{"compound": "Cmc21 Cs2Se3(010) on P42/mnm SnO2(101)", "method": "ML-r²SCAN+rVV10 with HSE06 band edges", "VBM of Cs2Se3 relative to SnO2 [eV]": 2.15}
{"compound": "lead telluride (100)/Ca3AsN(001) heterointerface, coincidence cell 2", "method": "ML-r²SCAN+rVV10 with HSE06 band edges", "VBM of PbTe relative to Ca3AsN [eV]": -0.83}
{"compound": "LaCuO2(01-12)/rhombohedral barium titanate (11-20) heterointerface", "method": "ML-r²SCAN+rVV10 with HSE06 band edges", "VBM of LaCuO2 relative to BaTiO3 [eV]": 1.56}
{"compound": "sodium fluoride (100)/yttrium orthoferrite (001) heterointerface", "method": "ML-r²SCAN+rVV10 with HSE06 band edges", "VBM of NaF relative to YFeO3 [eV]": -3.79}
{"compound": "NaErS2(10-14)/SrMg2Sb2(0001) heterointerface", "method": "ML-r²SCAN+rVV10 with HSE06 band edges", "remark": "4f levels left out", "VBM of NaErS2 relative to SrMg2Sb2 [eV]": -2.17}
{"compound": "Ca2ZnN2(001)/CuBS2(101) heterointerface, coincidence cell 3", "method": "ML-r²SCAN+rVV10 with HSE06 band edges", "VBM of Ca2ZnN2 relative to CuBS2 [eV]": 0.96}
{"compound": "strontium sulfide (100)/silicon disulfide (010) heterointerface, coincidence cell 2", "method": "ML-r²SCAN+rVV10 with HSE06 band edges", "VBM of SrS relative to SiS2 [eV]": 1.91}
{"compound": "lanthanum tantalate (001)/Ca4P2O(001) heterointerface", "method": "ML-r²SCAN+rVV10 with HSE06 band edges", "VBM of LaTaO4 relative to Ca4P2O [eV]": -3.29}